Estimates for ideal, clean interfaces

Crystal, Theory, Remark, Result
Pnma Cr3C(001) covered by P2_1/m MoTe2(001), ML-predicted r2SCAN+rVV10, -, interface separation energy 2.07 J m-2
Mo(110) coating on O-terminated delafossite-structured PdCoO2(0001), ML-predicted r2SCAN+rVV10, "this method has passed no lab check, and failed one on pairs that react", work of interfacial separation per unit area 4.45 J m-2
Pm-3m FeNi3(110) on P63/mmc Ru(10-10), ML-predicted r2SCAN+rVV10, -, interface separation energy 4.39 J m-2
Pnma ZrPtGe(100) covered by Fd-3m YPt2(100), ML-predicted r2SCAN+rVV10, -, interface separation energy 3.74 J m-2
Fm-3m CaF2(111) covered by Fm-3m Tl2PtCl6(111), ML-predicted r2SCAN+rVV10, -, interface separation energy 0.31 J m-2
P42/mnm IrO2(101) on F-43m ZnS(110), ML-predicted r2SCAN+rVV10, this method failed a lab check: work of separation, interface separation energy 0.91 J m-2
Fm-3m Au(100) on P6/mmm TiB2(0001), ML-predicted r2SCAN+rVV10, -, interface separation energy 4.58 J m-2
P6/mmm LaGa2(0001) covered by P6_3/mmc Cr2AlC(10-10), ML-predicted r2SCAN+rVV10, -, interface separation energy 1.94 J m-2